Estimated by a model fitted to DFT

Within ML-r2SCAN, interstitial Ru diffusion in Si2N2O [Cmc21] (orthorhombic, charge +2) is found to have a migration barrier of 0.92 eV.
Migration of interstitial beryllium in C [Fd-3m] (diamond-cubic, charge +2) was studied in ML-HSE06, where its migration energy equals 1.25 eV.
C(O) diffusing via V(O) in charge state +2 in polar orthorhombic HfO2 was studied in surrogate r2SCAN, where its energy barrier for diffusion (excluding formation) equals 1.35 eV.
Migration of interstitial antimony in AlN [P63mc] (wurtzite, charge +1) was studied in estimated HSE06, where its migration barrier equals 1.63 eV.
The +2 state of Cr interstitial in SiC (3C) was studied in ML-HSE06, where its hopping barrier for long-range diffusion equals 3.26 eV.
Si-site Al with an adjacent Si vacancy in CoSi2 (fluorite-type) was studied in ML-r2SCAN, where its migration barrier equals 1.95 eV.
Si(i) with charge +4 in rhombohedral LiTaO3 was studied in ML-HSE06, where its diffusion barrier equals 2.56 eV.
Within surrogate r2SCAN, Ba_i^+2 in BN (hexagonal) is found to have a diffusion barrier of 0.53 eV.
Within ML-r2SCAN, S_As–V_As pair in the 0 charge state in GaAs [F-43m] (zinc-blende) is found to have an activation energy for migration of 2.54 eV.
C migration by the vacancy mechanism in GaP [F-43m] (zinc-blende, on Ga's site, paired with a vacancy of Ga, charge -2) was studied in ML-r2SCAN, where its rate-limiting migration barrier equals 2.73 eV.
Within ML-predicted HSE06, the +1 state of vacancy-assisted Sb on Zn sites (with V_Zn) in ZnS (zinc-blende) is found to have an activation energy for migration of 1.91 eV.
Within estimated r2SCAN, the +5 state of the interstitial Sb atom in YF3 [Pnma] (orthorhombic) is found to have a migration barrier of 2.34 eV.